Machine-learning estimates, not calculations

## Si2N2O (space group Cmc21), C in place of one Si atom next to Y substituting for Si
ML-estimated HSE06 results
binding energy of the -1 complex: 0.85 eV

## 4H-SiC (space group P63mc), nearest-neighbour pair of the Cl interstitial and one N atom in an interstitial position
ML-HSE06 results
remark: shallow levels aren't counted
energy of the +1/0 transition below the conduction band bottom: 2.15 eV

## monoclinic HfO2, 1NN complex of the Ti_Hf substitutional defect with the Ni_i defect
estimated HSE06 results
complex binding energy, Ti_Hf(0) + Ni_i(+1) → Ti_Hf–Ni_i(+1): 0.41 eV

## Si, +1 state of the Re_Si-V_Si pair, diamond-cubic
estimated r2SCAN results
migration enthalpy: 2.17 eV

## rutile SnO2, Li on Sn's site next to Ta on Sn's site
surrogate HSE06 results
complex binding energy for total charge +1: 0.74 eV

## monoclinic ZrO2, N_O-Fe_i pair
ML-predicted HSE06 results
neutral-state association energy: 2.72 eV

## InGaZnO4 (space group P2/m), Y_Ga substitution beside Ca substituting for In, an ordered alloy
estimated HSE06 results
remark: shallow levels aren't counted
thermodynamic +1/0 level above the valence band: 0.23 eV

## zinc-blende SiGe (space group F-43m), complex of an Au atom occupying a Ge site and a Co interstitial, an ordered alloy
estimated HSE06 results
remark: shallow levels aren't counted
location of ε(+1/0) above the valence band edge: 0.08 eV

## zinc-blende InP, first-neighbour pair formed by Ba occupying one In site and the F interstitial
estimated HSE06 results
remark: shallow levels aren't counted
distance of the 0/-1 level below the conduction band: 0.79 eV

## zinc-blende GaAs, Se at a site normally held by As next to the K_i defect
estimated HSE06 results
remark: shallow levels aren't counted
+2/0 level, VBM-referenced: 1.21 eV

## sapphire (Al2O3), Sn substituting for Al paired with Ni occupying one Al site at nearest-neighbour distance
estimated HSE06 results
remark: shallow levels aren't counted
distance of the -1/-2 level below the conduction band: 1.98 eV

## β-Ga2O3 (space group C2/m), Ta replacing a Ga atom beside substitutional As on the O sublattice
ML-HSE06 results
complex binding energy, As_O(-1) + Ta_Ga(+1) → As_O–Ta_Ga(0): 0.64 eV